Ba3Ti2Se7 in Fmm2, Al on Ti's site
functional: ML-r2SCAN with HSE06 band edges
remark: further charges may be stable
(0/−) CTL above the VBM: 0.17 eV

Mn6H4Ag2N2O5 in P21/c, nitrogen vacancy
functional: ML-HSE06
remark: further charges may be stable
(0/−) CTL above the VBM: 1.55 eV

Ca5Sn2As6 in Pbam, antisite arsenic on the tin sublattice
functional: ML-r2SCAN+rVV10 with HSE06 band edges
remark: further charges may be stable
(0/−) CTL above the VBM: 0.47 eV

CuZn2AlSe4 in I-4, substitutional lithium impurity at the zinc site
functional: ML-HSE06
remark: further charges may be stable
(0/−) CTL above the VBM: 0.10 eV

SrZn2(AsO4)2 in P21/c, substitutional silicon impurity at the arsenic site
functional: ML-HSE06
remark: further charges may be stable
(0/−) CTL above the VBM: 1.37 eV

AgAlGe2O6 in C2/c, N on O's site
functional: ML-r2SCAN with HSE06 band edges
remark: further charges may be stable
(0/−) CTL above the VBM: 1.71 eV

Ba4O(VO4)2 in P21/c, Ba vacancy
functional: ML-HSE06
remark: further charges may be stable
(0/−) CTL above the VBM: 1.10 eV

BaZn(CO3)F2 in P63/m, substitutional chromium impurity at the zinc site
functional: ML-HSE06
remark: further charges may be stable
(0/−) CTL above the VBM: 6.41 eV

Y8ScAl7O24 in P-1, substitutional magnesium impurity at the oxygen site
functional: ML-r2SCAN with HSE06 band edges
remark: further charges may be stable
(0/−) CTL above the VBM: 5.40 eV

Mg3ZnO4 in Pmmm, Li on Zn's site
functional: ML-r2SCAN with HSE06 band edges
remark: further charges may be stable
(0/−) CTL above the VBM: 0.67 eV

orthorhombic praseodymium borate, substitutional palladium impurity at the boron site
functional: ML-r2SCAN with HSE06 band edges
remark: further charges may be stable; 4f levels left out
(0/−) CTL above the VBM: 2.90 eV

Ag2AlGaTe4 in I-4, Al vacancy
functional: ML-HSE06
remark: further charges may be stable
(0/−) CTL above the VBM: 0.33 eV

gallium oxide in C2/m, substitutional chromium impurity at the gallium site
functional: ML-r2SCAN with HSE06 band edges
remark: further charges may be stable
(0/−) CTL above the VBM: 4.67 eV

TiSn3O8 in Immm, substitutional aluminum impurity at the tin site
functional: ML-r2SCAN with HSE06 band edges
remark: further charges may be stable
(0/−) CTL above the VBM: 0.70 eV

AuMg2TlSe4 in Cm, antisite magnesium on the thallium sublattice
functional: ML-r2SCAN+rVV10 with HSE06 band edges
remark: further charges may be stable
(0/−) CTL above the VBM: 0.30 eV

MgAs2Te4 in R-3m, substitutional tantalum impurity at the arsenic site
functional: ML-r2SCAN with HSE06 band edges
remark: further charges may be stable
(0/−) CTL above the VBM: 0.75 eV

CdInSbS in R3m, Mg on In's site
functional: ML-r2SCAN+rVV10 with HSE06 band edges
remark: further charges may be stable
(0/−) CTL above the VBM: 0.02 eV

SrAl2Sb2O7 in R32, substitutional carbon impurity at the oxygen site
functional: ML-DD-RSH-CAM
remark: further charges may be stable
(0/−) CTL above the VBM: 3.91 eV

HgBeSe2 in I-42d, substitutional lithium impurity at the mercury site
functional: ML-r2SCAN with HSE06 band edges
remark: further charges may be stable
(0/−) CTL above the VBM: 0.05 eV

Cu2MgGeTe4 in I-42m, Al on Ge's site
functional: ML-r2SCAN+rVV10 with HSE06 band edges
remark: further charges may be stable
(0/−) CTL above the VBM: 0.03 eV

Ra5Si2N6 in P212121, substitutional aluminum impurity at the silicon site
functional: ML-HSE06
remark: further charges may be stable
(0/−) CTL above the VBM: 0.54 eV

Sr2VN3 in C2/c, nitrogen vacancy
functional: ML-DD-RSH-CAM
remark: further charges may be stable
(0/−) CTL above the VBM: 2.86 eV

SiS2 in P21/c, I on S's site
functional: ML-HSE06
remark: further charges may be stable
(0/−) CTL above the VBM: 2.86 eV

BeGa2O4 in I-42d, substitutional aluminum impurity at the beryllium site
functional: ML-r2SCAN with HSE06 band edges
remark: further charges may be stable
(0/−) CTL above the VBM: 4.88 eV